# A fitted model's guesses for real and hypothetical materials

Task: estimate the ML-r²SCAN result for amorphous ZnO–ZrO2 (68 mol% ZnO, 32 mol% ZrO2) (remark: a learned potential made the glass).
Answer: static dielectric constant 17.4

Task: estimate the ML-r²SCAN result for amorphous Mg89Bi11 oxide (remark: a learned potential made the glass).
Answer: static dielectric constant 12.1

Task: estimate the ML-r²SCAN result for amorphous Si59Sr41 oxide (remark: a learned potential made the glass).
Answer: static dielectric constant 8.2

Task: estimate the ML-r²SCAN result for amorphous Al0.77Zr0.15Y0.08O1.07N0.34 (remark: a learned potential made the glass).
Answer: static dielectric constant 12.3

Task: estimate the ML-r²SCAN result for amorphous SiO2–Na2O–B2O3–Al2O3 (57.1 mol% SiO2, 24.3 mol% Na2O, 15 mol% B2O3, 3.6 mol% Al2O3) (remark: a learned potential made the glass).
Answer: static dielectric constant 5.31

Q: What does ML-r²SCAN give for Nb66C34 glass (1.971 g/cc) (remark: a learned potential made the glass)?
A: The static dielectric constant is 16.8.

Task: estimate the ML-r²SCAN result for amorphous Te78Lu22 oxide (remark: a learned potential made the glass).
Answer: static dielectric constant 17.3

Q: What does ML-r²SCAN give for amorphous SiO2–ZrO2–Y2O3 (57.8 mol% SiO2, 35.3 mol% ZrO2, 7 mol% Y2O3) (remark: a learned potential made the glass)?
A: The static dielectric constant is 9.9.

Task: estimate the ML-r²SCAN result for amorphous Te48La20As17Sb15 (remark: a learned potential made the glass).
Answer: static dielectric constant 30.2

Q: What does ML-r²SCAN give for In68Ge22Ga10 glass (remark: a learned potential made the glass)?
A: The static dielectric constant is 25.6.

Task: estimate the ML-r²SCAN result for amorphous SrO–Ga2O3 (83 mol% SrO, 17 mol% Ga2O3) (remark: a learned potential made the glass).
Answer: static dielectric constant 13.1

Task: estimate the ML-r²SCAN result for amorphous ZrO2-TiO2-HfO2 (molar ratio 89:7:4) (remark: a learned potential made the glass).
Answer: static dielectric constant 24.2